Surrogate-model predictions

estimated HSE06 gives a nearest-neighbor pair of the strontium vacancy and substitutional yttrium on the strontium sublattice in antiferrodistortive SrTiO3 (remark: shallow levels aren't counted) a charge transition level (+1/-1) below the conduction band minimum of 2.74 eV.

surrogate HSE06 gives the 1NN complex of Sb substituting for Si with an extra Li atom between lattice sites in silicon (remark: shallow levels aren't counted) a depth of the +2/0 level below the CBM of 0.15 eV.

surrogate HSE06 predicts that a N_Se substitution next to zirconium substituting for tungsten in bulk 2H-WSe2 (remark: shallow levels aren't counted) has a CBM-referenced depth of ε(0/-1) of 1.35 eV.

ML-HSE06 gives Fe substituting for Zr and an interstitial F atom side by side in Hf0.5Zr0.5O2 in hafnia's polar orthorhombic form, with Hf and Zr in alternate (001) planes (remark: shallow levels aren't counted) a transition level below conduction band (-1/-2) of 3.93 eV.

estimated HSE06 hybrid DFT gives interstitial Be next to interstitial vanadium (V, which isn't a vacancy) in hexagonal La2O3 [P-3m1] (remark: shallow levels aren't counted) a transition level below conduction band (+3/+1) of 1.59 eV.

ML-HSE06 gives Mn at a Zn site paired with a Zn interstitial in wurtzite ZnO [P63mc] (remark: shallow levels aren't counted) a distance of the +2/+1 level below the conduction band of 0.38 eV.

ML-estimated HSE06 gives the nearest-neighbour configuration of Cu at an interstitial site and Sn substituting for Al in alpha-Al2O3 [R-3c] (remark: shallow levels aren't counted) a charge transition level (+4/+3) below the conduction band minimum of 7.82 eV.

estimated HSE06 predicts that the Al_Si-F_i pair in 4H-SiC (remark: shallow levels aren't counted) has a 0/-2 transition level relative to the CBM (downward) of 1.55 eV.

estimated HSE06 predicts that a nearest-neighbor pair of a vacant hafnium site and an iodine atom occupying an oxygen site in polar orthorhombic HfO2 (remark: shallow levels aren't counted) has a +1/-1 transition level relative to the CBM (downward) of 4.14 eV.

surrogate HSE06 gives the nearest-neighbour configuration of the P vacancy and the F_P substitutional defect in ZB InP (remark: shallow levels aren't counted) a transition level below conduction band (+2/+1) of 0.86 eV.

ML-estimated HSE06 gives a complex of aluminum replacing a boron atom and sodium replacing a boron atom in BN [F-43m] (remark: shallow levels aren't counted) a charge transition level (+1/0) below the conduction band minimum of 5.48 eV.

ML-estimated HSE06 gives In substituting for Ge adjacent to substitutional Cd on the Ge site in rutile GeO2 (remark: shallow levels aren't counted) a distance of the -2/-3 level below the conduction band of 1.9 eV.